Estimates for ideal, clean interfaces

iron platinum (001)/Ir<sub>3</sub>Si(110) junction
functional: ML-r2SCAN+rVV10
work per unit area to separate the interface into two free surfaces: 6.4 J/m²

potassium hexachloroplatinate (110)/bismuth sulfide (100) junction
functional: ML-r2SCAN+rVV10
work per unit area to separate the interface into two free surfaces: 0.2 J/m²

potassium arsenide (0001)/gold(I) bromide (001) junction
functional: ML-r2SCAN+rVV10
work per unit area to separate the interface into two free surfaces: 0.6 J/m²

P63/mmc Ti3Al(0001) on Pm-3m PrB6(111)
functional: ML-r2SCAN+rVV10
work per unit area to separate the interface into two free surfaces: 3.9 J/m²

zinc aluminate (001)–chromium(110) interface
functional: ML-r2SCAN+rVV10
remark: this method failed a lab check: a work of adhesion's change between two substrates
reversible work per unit area to separate the interface into two free surfaces: 1.6 J/m²

Ta<sub>3</sub>AlC<sub>2</sub>(0001)/potassium oxide (111) junction
functional: ML-r2SCAN+rVV10
remark: this method failed a lab check: work of separation
work per unit area to separate the interface into two free surfaces: 0.9 J/m²

SrPd<sub>2</sub>(111)/BaMg<sub>2</sub>Sb<sub>2</sub>(0001) junction
functional: ML-r2SCAN+rVV10
remark: this method failed a lab check: work of separation
work per unit area to separate the interface into two free surfaces: 1.3 J/m²

niobium tetratelluride (100)/vanadium monoboride (010) junction
functional: ML-r2SCAN+rVV10
work per unit area to separate the interface into two free surfaces: 2.3 J/m²